{"compound": "tetragonal Mo4O6PtRuS6", "space_group": "P42/mnm, No. 136", "method": "ML-r2SCAN", "ΔE_f [eV atom⁻¹]": -1.27}